Values estimated by a neural network for known or invented materials (not calculations):

With ML-HSE, we obtain for triclinic VAu2(BN)8·8H2O (P-1, no. 2) a predicted bandgap of 3.31 eV.
With ML-HSE, we obtain for orthorhombic AgNO3 a predicted bandgap of 3.86 eV.
With ML-HSE, we obtain for trigonal BaF6GaK (P312, no. 149) a predicted bandgap of 8.44 eV.
Calculations on trigonal AgFeGeSe4 (P3m1, no. 156) with ML-HSE yield a predicted bandgap of 0.00 eV.